AlInO₂Se in Cmc2₁ | ML-r2SCAN and r2SCAN+rVV10 | total (electronic + ionic) dielectric constant 10.5
C₄H₃BrO₄ in P-1 | ML-r2SCAN+rVV10 | total (electronic + ionic) dielectric constant 4.68
KGeI3 in Pnma | ML-r2SCAN and r2SCAN+rVV10 | total (electronic + ionic) dielectric constant 20.7
KThS3 in Pnma | ML-r2SCAN, with PBEsol+U's ε∞ | total (electronic + ionic) dielectric constant 13.5
Ni3VO4(PO4) in C2/m | ML-r2SCAN+U and HSE06 | total (electronic + ionic) dielectric constant 8.6
As₂Ba₂Mn₂O in C2/m | ML-r2SCAN and PBEsol+U | total (electronic + ionic) dielectric constant 18.4
FFeS₃Sr₂ in P4/nmm | ML-r2SCAN+U and HSE06 | total (electronic + ionic) dielectric constant 15.3
LaO₆RuSr₂ in R-3 | ML-r2SCAN and HSE06 | total (electronic + ionic) dielectric constant 25.5